Neural-network predictions for materials that may not exist (not first-principles results):

Q: What does an ML model of a learned potential give for non-crystalline Si13.1Ta11.8La7.8O67.3?
A: The density is 5.3 g/cm³.

Q: What does an ML model of a learned potential give for non-crystalline Sr34Si13.9O32.8N19.3?
A: The density is 4.1 g/cm³.

Q: What does an ML model of a learned potential give for non-crystalline Si35.9Sc1.1O42.2N20.8?
A: The density is 2.6 g/cm³.

Task: estimate the ML model of a learned potential result for amorphous Si81Ta19 oxynitride with 33% N.
Answer: density 3.7 g/cm³

Task: estimate the ML model of a learned potential result for amorphous Si75Ta25 oxide.
Answer: density 3.4 g/cm³

Task: estimate the ML model of a learned potential result for amorphous Si73Ta17Al10 oxynitride with 24% N.
Answer: density 3.5 g/cm³

Q: What does an ML model of a learned potential give for non-crystalline Si22.7Al10.6Sc5.9O42.6N18.3?
A: The density is 2.8 g/cm³.

Task: estimate the ML model of a learned potential result for non-crystalline germanium-tellurium-selenium (26 at.% Ge, 23 at.% Te and 51 at.% Se).
Answer: density 4.4 g/cm³